# ML estimates for real and hypothetical materials

* GaSb/In0.125Ga0.875As0.3125Sb0.6875 on InAs(001): ML-HSE06+SOC (remark: this method failed a lab check) VBM of the first layer relative to the second layer 0.09 eV
* Cu3 Ga2 Mn3 (R3m): ML-r2SCAN shear modulus of elasticity 42.6 GPa
* Ga2 In1 Mg3 Pd3 Sc1 (P4/mmm): ML-r2SCAN intraband plasma frequency 5.45 eV
* Be4 Li1 P3 (I4mm): ML-r2SCAN+rVV10 incompressibility 81 GPa
* Fe1 Na3 O12 Se3 (R-3): ML-r2SCAN+U estimated E_gap 2.85 eV
* Cu2MgGeSe4 (I-42m), Ni on Mg's site: ML-r2SCAN with HSE06 band edges (remark: further charges may be stable) (0/1−) defect level above the top of the valence band 0.98 eV
* a-Zn0.46Lu0.31Ge0.23O1.38: ML-r2SCAN+rVV10 (remark: a learned potential made the glass) tensile modulus 93 GPa
* Li2 Mn1 S4 Si1 (Pna21): ML-r2SCAN hole mass 6.0 m_0
* ordered GeSe0.875S0.125 (P-1), substitutional As on the Ge site, under the most favorable growth conditions for the defect: ML-r2SCAN+rVV10 with HSE06 band edges (remark: further charges may be stable) E_form (EF at midgap) 1.02 eV
* InAs/Al0.75Ga0.25As0.1875Sb0.8125 heterostructure, (001) orientation, at the in-plane lattice constant of GaAs: ML-HSE06+SOC (remark: this method failed a lab check) VBM of the first layer relative to the second layer -0.33 eV
* GaAs/InxAl1−xAs (x = 0.5) heterostructure, (110) orientation, at the in-plane lattice constant of GaAs: ML-HSE06+SOC (remark: this method failed a lab check) VBM of the first layer relative to the second layer 0.05 eV
* Cl22 Cs2 Li6 Mn5 Pb1 (P21): ML-r2SCAN+U+rVV10 hole mass 8.5 m_0
* amorphous aluminum silicon hafnium lanthanum oxynitride (Al0.7Si0.14Hf0.09La0.07O1.175N0.294): ML-r2SCAN+rVV10 (remark: a learned potential made the glass) formation energy -2.86 eV per atom
* R3m Sb2TeSe2(0001) on P21 Te2O5(100): ML-r2SCAN+rVV10 (remark: this method failed a lab check) separation work 0.51 J/m^2
* amorphous Sr68Sb32 oxide: an ML model of a learned potential mass density (ρ) 4.44 g/cm^3
* Pb2 Pt3 S2 (R-3m), (01-18) slab: ML-r2SCAN surface energy γ 0.59 J/m^2
* Lu1 Na1 Te2 (R-3m): ML-r2SCAN+rVV10 shear modulus of elasticity 23.4 GPa
* Cu1 Pt2 Se4 (P2/m): ML-HSE06 estimated E_gap 0.48 eV
* La2 Pd6 Pt1 (Pna21): ML-r2SCAN shear modulus of elasticity 38.9 GPa
* C1 Ga2 Ir2 Y1 (P4/nmm): ML-r2SCAN estimated E_gap 0.00 eV
* Cu2 S4 Sn1 Zn1 (I-4), Cu antisite on the Zn site: ML-DD-RSH-CAM (remark: further charges may be stable) (0/1−) defect level above the top of the valence band 0.98 eV
* Ba1 Te6 Y4 (Cmcm): ML-HSE06 estimated E_gap 0.00 eV
* B2 Be1 S4 (Pc), (010) slab, from the bulk band edges: ML-r2SCAN ionisation energy 6.31 eV
* Ag1 Ga5 O18 Ta4 (Pmc21), (010) slab: ML-r2SCAN surface energy γ 1.14 J/m^2